# A fitted model's guesses for possibly hypothetical materials (not first-principles results)

ML-r2SCAN predicts that neutral Va(Sb) in HfPrSbO6 (P-1, #2) (under antimony-rich conditions) has a defect formation energy (no ionic relaxation) of 14.7 eV.